Estimates for ideal, clean interfaces

{"formula": "trigonal Sc2C(10-10) on cubic ThN(100)", "xc": "estimated r2SCAN+rVV10", "separation work [J m-2]": 1.67}
{"formula": "Pnnm PtO2(100) on P42/mnm MgH2(110)", "xc": "estimated r2SCAN+rVV10", "separation work [J m-2]": 3.35}
{"formula": "antifluorite Mg2Si(111) on tetragonal Bi2O2Se(101)", "xc": "estimated r2SCAN+rVV10", "separation work [J m-2]": 1.19}
{"formula": "cubic antiperovskite Ca3PN(100) on cubic Ge(100)", "xc": "estimated r2SCAN+rVV10", "separation work [J m-2]": 1.87}
{"formula": "P63/mmc Sr(10-11) on I4/m Ti4O5(100)", "xc": "estimated r2SCAN+rVV10", "separation work [J m-2]": 1.47}
{"formula": "P-6m2 NbN(10-12) on P6/mmm YCu5(10-10)", "xc": "estimated r2SCAN+rVV10", "separation work [J m-2]": 3.5}
{"formula": "tetragonal TiAl3(101) on tetragonal Hf2Si(211)", "xc": "estimated r2SCAN+rVV10", "separation work [J m-2]": 3.37}
{"formula": "orthorhombic Ir2Si(001) on cubic Ar(100)", "xc": "estimated r2SCAN+rVV10", "remark": "this method failed a lab check: work of separation", "separation work [J m-2]": 0.22}
{"formula": "orthorhombic TiGe2(001) on rhombohedral NaBiO3(0001)", "xc": "estimated r2SCAN+rVV10", "remark": "this method failed a lab check: work of separation", "separation work [J m-2]": 4.11}
{"formula": "tetragonal MoO2(001) on cubic RuAl(100)", "xc": "estimated r2SCAN+rVV10", "separation work [J m-2]": 3.41}
{"formula": "cubic YZn(111) on trigonal PtSe2(0001)", "xc": "estimated r2SCAN+rVV10", "separation work [J m-2]": 2.41}
{"formula": "Pbca HfO2(001) on Fm-3m SrSe(100)", "xc": "estimated r2SCAN+rVV10", "separation work [J m-2]": 0.93}
{"formula": "hexagonal Ti3Se4(10-10) on trigonal CaSb2O6(10-11)", "xc": "estimated r2SCAN+rVV10", "remark": "this method failed a lab check: work of separation", "separation work [J m-2]": 2.25}
{"formula": "tetragonal PrOI(001) on tetragonal Cu2ZnGeSe4(001)", "xc": "estimated r2SCAN+rVV10", "separation work [J m-2]": 0.34}
{"formula": "fcc Cu(100) on tetragonal FeNi(001)", "xc": "estimated r2SCAN+rVV10", "separation work [J m-2]": 4}
{"formula": "Pnma SnSe(100) on P-3m1 BaMg2Sb2(0001)", "xc": "estimated r2SCAN+rVV10", "separation work [J m-2]": 0.57}
{"formula": "trigonal PtSe2(0001) on cubic YB6(111)", "xc": "estimated r2SCAN+rVV10", "separation work [J m-2]": 0.69}
{"formula": "P63/mmc Tl(10-11) on Pmn21 Cu3AsS4(010)", "xc": "estimated r2SCAN+rVV10", "remark": "this method failed a lab check: work of separation", "separation work [J m-2]": 0.77}
{"formula": "MAX-phase Ti2AlN(0001) on orthorhombic Au2O3(010)", "xc": "estimated r2SCAN+rVV10", "remark": "this method failed a lab check: work of separation", "separation work [J m-2]": 8.44}
{"formula": "cubic PdCu3(100) on tetragonal AlInP2(001) [zincblende (100)]", "xc": "estimated r2SCAN+rVV10", "remark": "this method failed a lab check: work of separation", "separation work [J m-2]": 2.01}
{"formula": "delafossite CuCrO2(1-102) on cubic CaSe(100)", "xc": "estimated r2SCAN+rVV10", "separation work [J m-2]": 0.63}
{"formula": "cubic CsPbBr3(110) on hexagonal Ba4Ta2O9(10-10)", "xc": "estimated r2SCAN+rVV10", "separation work [J m-2]": 0.45}
{"formula": "cubic LuMg(111) on cubic PtSn2(110)", "xc": "estimated r2SCAN+rVV10", "separation work [J m-2]": 2.46}
{"formula": "spinel Co3O4(100) on tetragonal LiOH(001)", "xc": "estimated r2SCAN+rVV10", "separation work [J m-2]": 0.99}